formula, symmetry, system, theory, remark, result
iron (Fe), P63/mmc, dilute Rh dopant, ML-DFT (r2SCAN), -, E_sol relative to the pure solute element -0.22 eV
β-Al0.75In0.25GaO3/β-AlGaO3 on β-Al0.25In0.5Ga1.25O3(010), -, -, an ML model of a dielectric-dependent hybrid with spin–orbit coupling, this method failed a lab check, CBM of β-AlGaO3 relative to β-Al0.75In0.25GaO3 0.46 eV
Cu2ZrTeS2, C2/m, -, "ML-HSE06 with spin-orbit coupling where it matters, averaged at 300 K, over all directions", -, ⟨m_h*⟩ (HSE06) 0.42 m_0
SrZnGe, P63/mmc, "neutral vacancy on the Sr sublattice (V_Sr), Sr-rich", ML-DFT (r2SCAN), -, E_form 3.07 eV